{"formula": "SnPbCs2", "sg": "Ibca, orthorhombic", "case": "temperature: 300", "xc": "ML-r2SCAN+rVV10", "mean κ_lat at 300 K with no phonon–isotope scattering (r2SCAN phonon BTE) [W/(m·K)]": 0.246}
{"formula": "Bi3TlTi4Cs4Sb2", "sg": "I-4m2, tetragonal", "xc": "ML-r²SCAN", "r2SCAN plasma frequency [eV]": 1.04}